formula & theory & remark & valence band lineup (BaZrO$_3$ measured from BiGa$_{0.75}$In$_{0.25}$O$_3$) [eV] \\
\hline
junction between BaZrO$_3$ and BiGa$_{0.75}$In$_{0.25}$O$_3$ (substrate: BaZrO$_3$(001)) & an ML model of a dielectric-dependent hybrid+SOC & this method failed a lab check & -0.98 \\